compound  symmetry  system  functional  remark  result
crystalline Ru3Tc on amorphous ZrO2 with 4.5 O/nm² between them  -  -  ML-r2SCAN  a learned potential made the glass; this method failed a lab check  metal gate effective work function 4.77 eV
PaSSe2  #11  neutral vacancy on the Se sublattice (V(Se)), Se-rich  ML-r2SCAN+rVV10  -  E_form 0.59 eV
lithium platinum arsenide Li2Pt2As  #71  (010)-oriented surface  ML-LDA  -  E_surf 0.93 J m-2
In7As5Te3  Cc  Ge on As's site  an ML model of the study of a defect (r2SCAN, against HSE06's band edges)  further charges may be stable  ΔHf of the defect at EF = E_VBM + Eg/2 in its most favorable growth limit 0.67 eV
barium scandium telluride Ba3ScTe5  #193  -  ML-r2SCAN+rVV10  -  rigidity modulus 20.8 GPa
rubidium oxide Rb2O  #164  -  ML-HSE06+D3  -  estimated band gap 2.44 eV
platinum bismuth sulfide Pt3Bi2S2  #12  (100)-oriented surface  an ML model of the study of adsorption in HSE06 (starting from r2SCAN's structures)  -  HSE06 adsorption energy of H -0.10 eV
Mg-Zn-Os-Au compound Mg5Zn4Os5Au4  #193  -  ML-r2SCAN  -  rigidity modulus 50 GPa